At the ML-r2SCAN on a learned potential's paths level, Cu diffusing interstitially in kesterite Cu$_{2}$ZnGeTe$_{4}$ (ion charge: 1, path: the easiest) shows a diffusion energy barrier of 0.20 eV. According to ML-r2SCAN+rVV10, SnGe$_{2}$O$_{5}$ (P2$_{1}$/c, #14) (remark: without LO-TO splitting) has a maximum zone-center phonon frequency (no LO-TO splitting) of 896 cm⁻¹. At the ML-r2SCAN level, potassium tetrafluoroberyllate (Ama2, #40) shows a static ε$_{r}$ of 5.79. According to ML-r2SCAN, amorphous Ge$_{30}$Te$_{12}$Se$_{58}$ (remark: a learned potential made the glass) has a static dielectric constant of 9.7. According to ML-r2SCAN+rVV10, the Cr$_{4}$SeS$_{5}$ (001) surface (C2, #5) has a valence band maximum below the vacuum level of 5.68 eV. According to ML-r2SCAN+U, Na$_{6}$BaTi$_{8}$O$_{20}$ (R-3, #148) has a B$_{0}$ of 104 GPa. According to an ML model of a dielectric-dependent hybrid+SOC, BaHf$_{0.25}$Ti$_{0.75}$O$_{3}$/lanthanum scandate, (001) orientation, at the in-plane lattice constant of PbHf$_{0.75}$Sn$_{0.25}$O$_{3}$ (remark: this method failed a lab check) has a CBO (LaScO$_{3}$ − BaHf$_{0.25}$Ti$_{0.75}$O$_{3}$) of 2.57 eV. According to an ML model of a dielectric-dependent hybrid+SOC, SrSn$_{0.5}$Ti$_{0.5}$O$_{3}$/K$_{0.5}$Na$_{0.5}$TaO$_{3}$, (001) orientation, at the in-plane lattice constant of BaSn$_{0.25}$Ti$_{0.75}$O$_{3}$ (remark: this method failed a lab check) has a VBO (SrSn$_{0.5}$Ti$_{0.5}$O$_{3}$ − K$_{0.5}$Na$_{0.5}$TaO$_{3}$) of -0.19 eV. At the ML-r2SCAN+rVV10 level, the LiTe$_{2}$O$_{4}$I$_{2}$Br$_{3}$ (100) surface (C2/c, #15) shows a surface energy σ of 0.18 J m⁻². According to an ML model of a learned potential, Si21.6Sc16.3O50.9N11.2 glass has a density of 3.02 g/cc. At the ML-r2SCAN level, the BaMg$_{6}$Au$_{4}$ (10-10) surface (P-6m2, #187) shows a surface energy σ of 0.82 J m⁻². At the ML-r2SCAN+rVV10 level, K$_{2}$NdP$_{2}$S$_{7}$ (P2$_{1}$/c, #14) (remark: without LO-TO splitting) shows a maximum zone-center phonon frequency (no LO-TO splitting) of 627 cm⁻¹. According to ML-r2SCAN+rVV10, amorphous 59.3TeO$_{2}$·34.9HfO$_{2}$·5.8Y$_{2}$O$_{3}$ (remark: a learned potential made the glass) has a modulus of elasticity of 65 GPa. At the ML-r2SCAN+rVV10, quasi-harmonic to first order level, Bi$_{2}$O(SO$_{3}$)(SO$_{4}$) (C2/c, #15) shows a r2SCAN-calculated average linear thermal expansivity at T = 300 K of 17.1 10⁻⁶/K. At the ML-HSE06 level, Al replacing Sn (AlSn) in ZnSn$_{2}$O$_{5}$ (Cmcm, #63) (remark: further charges may be stable) shows a (+1/0) thermodynamic transition level above the valence band edge of 0.53 eV. At the ML-r2SCAN with HSE06 band edges level, Mg replacing Li (MgLi) in Li$_{4}$Ta$_{3}$NbO$_{12}$ (R3, #146) (in the growth that favours it most) (remark: further charges may be stable) shows an energy of defect formation with the Fermi level at the gap centre of -1.34 eV.